According to ML-r2SCAN+rVV10 with HSE06 band edges, a NbB(010) contact to CaF₂(110) (remark: this method failed a lab check) has a Schottky barrier height for electrons of 2.21 eV.

At the ML-r2SCAN+rVV10 with HSE06 band edges level, Pm-3m NdHg(110) on P-4m2 CdZnTe2(001) [zincblende (100)] (remark: this method failed a lab check; 4f levels left out) shows a Schottky barrier height for electrons of 0.51 eV.

According to ML-r2SCAN+rVV10 with HSE06 band edges, a Re(101̄0) contact to Ba₂ZnAs₂(010) (remark: this method failed a lab check) has a Schottky barrier height for electrons of 0.11 eV.

According to ML-r2SCAN+rVV10 with HSE06 band edges, a MnPt(001) contact to GeAsSe(001) (remark: this method failed a lab check) has a Schottky barrier height for electrons of 1.17 eV.

According to ML-r2SCAN+rVV10 with HSE06 band edges, a MoC(101̄0) contact to CaO(100) (remark: this method failed a lab check) has a Schottky barrier height for electrons of 4.13 eV.

According to ML-r2SCAN+rVV10 with HSE06 band edges, a TiSe₂(0001) contact to AlF₃(0001) (remark: this method failed a lab check) has a Schottky barrier height for electrons of 2.25 eV.

At the ML-r2SCAN+rVV10 with HSE06 band edges level, a Sn(100) contact to hexagonal Si₃N₄(101̄0) (remark: this method failed a lab check) shows a Schottky barrier height for electrons of 3.85 eV.

According to ML-r2SCAN+rVV10 with HSE06 band edges, P63/mmc Ta2GaC(0001) on P42/mnm SnO2(110) (remark: this method failed a lab check) has a Schottky barrier height for electrons of -0.47 eV.

At the ML-r2SCAN+rVV10 with HSE06 band edges level, an Au(111) contact to LaOS(201) (remark: this method failed a lab check) shows a Schottky barrier height for electrons of 1.74 eV.

At the ML-r2SCAN+rVV10 with HSE06 band edges level, Cmce CoGe2(110) on Cmc21 SrBi2Ta2O9(100) (remark: this method failed a lab check) shows a Schottky barrier height for electrons of 0.70 eV.

According to ML-r2SCAN+rVV10 with HSE06 band edges, a RhSi(110) contact to Sr₂TiO₄(001), fit 2 (remark: this method failed a lab check) has a Schottky barrier height for electrons of 0.23 eV.

According to ML-r2SCAN+rVV10 with HSE06 band edges, a Fe(110) contact to Sr₂TiO₄(001) (remark: this method failed a lab check) has a Schottky barrier height for electrons of 0.10 eV.

At the ML-r2SCAN+rVV10 with HSE06 band edges level, a FePt(001) contact to TiO₂(100) (P4₂/mnm) (remark: this method failed a lab check) shows a Schottky barrier height for electrons of 0.53 eV.

According to ML-r2SCAN+rVV10 with HSE06 band edges, a Cr₃C₂(001) contact to Bi₂Se₃(0001) (remark: this method failed a lab check) has a Schottky barrier height for electrons of -0.68 eV.

According to ML-r2SCAN+rVV10 with HSE06 band edges, a SrNb₄O₆(001) contact to Li₃TaO₄(001) (remark: this method failed a lab check) has a Schottky barrier height for electrons of 1.93 eV.

According to ML-r2SCAN+rVV10 with HSE06 band edges, Im-3m Nb(110) on Pa-3 SrN2O6(100) (remark: this method failed a lab check) has a Schottky barrier height for electrons of 1.02 eV.